Estimated by a model fitted to DFT

We ran ML-r2SCAN+rVV10 on tetragonal Ta2Ni(101) grown on cubic Pb(100) and found that its ideal work of separation (W_sep) is 2.56 J m⁻². We ran ML-r2SCAN+rVV10 on Fm-3m Co(100) on P6/mmm AlB2(0001) and found that its ideal work of separation (W_sep) is 4.82 J m⁻². We ran ML-r2SCAN+rVV10 on Mo(110) on KBr(001) (rock salt structure) (remark: this method failed a lab check: a work of adhesion's change between two substrates) and found that its separation work is 0.52 J m⁻². When cubic Cu(111) grown on rhombohedral La2GeI2(0001) is calculated with ML-r2SCAN+rVV10 (remark: this method failed a lab check: work of separation), the ideal work of separation (W_sep) is 0.51 J m⁻².